Note: every value here is a machine-learned estimate of the named method's result; none was calculated or measured. Some random noise has been added.

Estimated attachment energy (one extra neutral interstitial joining a neutral cluster, positive if bound) for the complex formed when interstitial ruthenium joins a vacancy whose nearest neighbours include one In in diamond cubic Si (Fd-3m) (estimated HSE06): about 3.0 eV.
The estimated HSE06 result for the binding energy E<sub>b</sub> (neutral pair from neutral constituents, > 0 is attractive) of a defect pair of a substitutional Zr impurity and a substitutional La impurity in Si is 2.6 eV.
For a B–C defect pair (B_Si–C_i) in zinc-blende SiGe (alloy with ordered site occupancy), the association energy for neutral pair from neutral constituents (isolated defects minus complex) at the estimated HSE06 level of theory is about 1.64 eV.
Based on estimated HSE06, the E_bind for neutral defects (positive if bound) for carbon incorporated on the germanium sublattice adjacent to sulfur incorporated on the germanium sublattice in zinc-blende SiGe (an ordered alloy) is estimated at 0.5 eV.
The estimated HSE06 result for the trap binding energy (last interstitial only, all species neutral, positive if trapped) of zinc at an interstitial site held at the dopant-decorated vacancy TeV in Si-I is 5.1 eV.
The pairing energy for neutral defects (positive means attraction) for a substitutional H impurity at the Si site paired with a substitutional Ta impurity at the Ge site in zinc-blende Si$_{0.5}$Ge$_{0.5}$ (ordered alloy structure), according to estimated HSE06, is 2.24 eV.
The binding energy (positive if they attract) (between neutral defects) that estimated HSE06 assigns to an Oᵢ-Zn_Ge pair in diamond-cubic germanium (Fd3̄m, cubic) is 0.4 eV.
If estimated HSE06 is used for the (Br_Ge–Hf_i) defect complex in Ge, the resulting binding energy for neutral defects (isolated defects minus complex) is 2.57 eV.
We consider substitutional zinc neighboring substitutional nitrogen (ZnSi–NSi) in Si, for which the estimated HSE06 binding energy Eb (neutral pair from neutral constituents, positive if bound) is 2.30 eV.
[estimated HSE06] The binding energy (positive if they attract) (between neutral defects) for the platinum-nickel pair (PtGe–NiGe) in zinc-blende Si₀.₅Ge₀.₅ (compositionally ordered alloy) is about 0.2 eV.
The estimated HSE06 data give the sequential binding energy (energy with which the preformed neutral cluster holds one further neutral interstitial) for copper at an interstitial site trapped by a complex of one vacancy and four Si on adjoining lattice sites in α-Ge as 3.7 eV.
For a dopant-vacancy complex of composition N3TeV in elemental silicon-I, the estimated HSE06 cluster binding energy (isolated neutral vacancy and dopants minus the neutral cluster) is 10.97 eV.
What does estimated HSE06 give for the Eb (neutral defects, positive if bound) of a pair made of Zn in an interstitial position and Co in an interstitial position (Zn_i–Co_i) in zinc blende Si0.5Ge0.5 (an ordered alloy)? about 1.2 eV.
What does estimated HSE06 give for the binding energy of the complex (neutral defects, > 0 is attractive) of interstitial Na next to interstitial O in zinc-blende SiGe (F-43m, an ordered alloy)? about 0.93 eV.
What does estimated HSE06 give for the E$_{bind}$ (neutral defects, energy cost of separating the pair) of the vacancy–Cu complex (V$_{\mathrm{Ge}}$–Cu$_{\mathrm{Ge}}$) in zinc-blende SiGe (chemically ordered alloy)? 1.3 eV.
